Approximate values: calculated results with some random noise added.

With the approximate r2SCAN+rVV10 with HSE06 band edges functional, the valence-band offset (bottom layer minus the top layer) for the 2D heterostructure PtSeS/PtSTe (remark: this method failed a lab check: barrier for holes) works out to 1.49 eV.
Approximate r2SCAN+rVV10 with HSE06 band edges | the 2D heterostructure BiOCl/Bi2Te3 (remark: this method failed a lab check: barrier for holes) | valence-band offset (bottom layer minus the top layer) | 2.92 eV
We report the approximate r2SCAN+rVV10 with HSE06 band edges valence-band offset (bottom layer minus the top layer) for the 2D heterostructure PtO2/In2Se3-tet (remark: this method failed a lab check: barrier for holes) as about 2.8 eV.
If you need the valence-band offset (bottom layer minus the top layer) for the 2D heterostructure PtSTe/phosphorene (remark: this method failed a lab check: barrier for holes), approximate r2SCAN+rVV10 with HSE06 band edges gives about 0.17 eV.
The entry for the 2D heterostructure CdBr2/PtSe2 (remark: this method failed a lab check: barrier for holes) records the approximate r2SCAN+rVV10 with HSE06 band edges valence-band offset (bottom layer minus the top layer) as about 2.10 eV.
